This document contains no calculations or measurements, only machine-learned estimates of what each named method would give. Some random noise has been added.

For the binding energy (positive if they attract) (between neutral defects) for Ge on In's site next to Y on In's site in CuAu-I ordered InGaAs2 (P-4m2, an ordered alloy), the ML-DFT-HSE06 value is 0.5 eV.
Method: ML-DFT-HSE06; property: binding energy Eb (neutral pair from neutral constituents, > 0 is attractive); structure: a Cu(N)-Ni(N) pair in disilicon dinitride oxide (Cmc21, no. 36); value: about 0.53 eV.
Going by ML-DFT-HSE06, the binding energy (positive if they attract) (between neutral defects) for a complex of chlorine incorporated on the nitrogen sublattice and an interstitial ruthenium atom (Cl(N)–Ruᵢ) in h-BN (P6₃/mmc) should be about 3.3 eV.
Question: For As on N's site next to interstitial Hf in wurtzite GaN (P63mc), what is the E<sub>b</sub> for neutral defects (isolated defects minus complex) in ML-DFT-HSE06? Answer: about 0.28 eV.
Modelling an interstitial cobalt atom paired with strontium incorporated on the zinc sublattice in zinc selenide with ML-DFT-HSE06, one finds that the binding energy (positive if they attract) (between neutral defects) is 1.1 eV.
The ML-DFT-HSE06 functional places the complex binding energy (energy released on pairing) for neutral defects for Na_i–Mo_Zn in zinc-blende ZnS (F-43m) at 0.9 eV.
Q: What is the ML-DFT-HSE06 binding energy (energy released on pairing) for neutral defects for B on Ga's site next to Cu on Ga's site in wurtzite GaN (P63mc)? A: 0.60 eV.
Entry for the vacancy–molybdenum complex (v_O–Mo_i) in hexagonal La2O3: ML-DFT-HSE06 binding energy Eb (positive if bound) for neutral pair from neutral constituents = about 1.1 eV.
Turning to the V_O–Cr_Ga pair in beta-gallium sesquioxide, the ML-DFT-HSE06 binding energy of the complex (energy released on pairing) for neutral pair from neutral constituents amounts to about -0.49 eV.
System: a substitutional Sb impurity at the O site adjacent to a substitutional Sb impurity at the Zn site ($\mathrm{Sb_{O}}$–$\mathrm{Sb_{Zn}}$) in B4 zinc oxide; functional: ML-DFT-HSE06; binding energy (positive if they attract) (between neutral defects): about 1.64 eV.
ML-DFT-HSE06 puts the Eb (neutral pair from neutral constituents, > 0 is attractive) for the Sb_O–Ti_Sn pair in rutile SnO2 (P4_2/mnm, no. 136) at -0.2 eV.
In the case of As on S's site next to La on Mo's site in 2H-MoS2 (P63/mmc), the binding energy (positive if they attract) (between neutral defects) from ML-DFT-HSE06 is about 0.3 eV.
The entry for the Zn_i-Co_Be associate in wurtzite beryllia records the ML-DFT-HSE06 binding energy Eb for neutral pair from neutral constituents (> 0 is attractive) as 1.7 eV.
